Estimates for ideal, clean interfaces

We ran ML-predicted r2SCAN+rVV10 on Y2BiO2(001) on a KPrS2(10-14) substrate (remark: this method failed a lab check: work of separation) and found that its work of separation is 0.9 J/m2.
We ran ML-predicted r2SCAN+rVV10 on P-6m2 NbN(10-11) on Pnnm CaCl2(100) (remark: this method failed a lab check: work of separation) and found that its work of separation is 1 J/m2.
We ran ML-predicted r2SCAN+rVV10 on Be(10-10) on a Pt(111) substrate and found that its work of separation is 4.8 J/m2.
We ran ML-predicted r2SCAN+rVV10 on VFeSb(100) on a LaOF(100) substrate and found that its work of separation is 1.3 J/m2.
We ran ML-predicted r2SCAN+rVV10 on Ga(001) on a TaB(001) substrate and found that its work of separation is 3 J/m2.
When Fd-3m LaRh2(111) on Fm-3m DyH2(111) is calculated with ML-predicted r2SCAN+rVV10, the work of separation is 1.8 J/m2.
When CoPt(001) on a LaMg(110) substrate is calculated with ML-predicted r2SCAN+rVV10, the work of separation is 3.8 J/m2.
We ran ML-predicted r2SCAN+rVV10 on ThTe(111) on a CuAl2(101) substrate and found that its work of separation is 2.2 J/m2.
We ran ML-predicted r2SCAN+rVV10 on TaB2(10-11) on a Ti3AlC2(0001) substrate and found that its work of separation is 4.5 J/m2.
We ran ML-predicted r2SCAN+rVV10 on P213 PtAl(100) on Fm-3m InTe(100) and found that its work of separation is 1.2 J/m2.
We ran ML-predicted r2SCAN+rVV10 on Cmcm ZrSi(010) on C2/m Hf2Te(001) and found that its work of separation is 1.6 J/m2.
When Ti2InN(0001) on a KCl(100) substrate is calculated with ML-predicted r2SCAN+rVV10 (remark: this method failed a lab check: work of separation), the work of separation is 0.4 J/m2.